Estimates, from a fitted model

For each compound: ML-estimated phononic thermal conductivity [W/(m K)]; ML-estimated thermal conductivity [W/(cm K)]
Co0.92Ni0.08Sb3 | 6.4 0.070
RuGe0.77Sb2Te0.23 | 2.09 0.0214
YbCd2Bi2 | 1.64 0.0195
HfRhBi | 7.3 0.054
ZnSiAg2Se4 | 0.444 0.00426
LuSbPb | 2.38 0.135
NbAlOs2 | 10.9 0.104
IrRuTe | 9.4 0.138
AsBeK (P4/nmm) | 7.1 0.098
RbIn6GaTe11 | 0.70 0.0063
Ce0.637La0.273Fe4Sb11.97 | 1.40 0.0181
Nb4S8V (No. 194) | 6.8 0.0337
SrSc3AgW3O15 | 1.50 0.0175
SrCo0.88Ni1.12As2 | 4.04 0.136
Cr2Si2Bi8Te9 | 0.57 0.0064
Co7Sn4Sb6 | 2.52 0.0362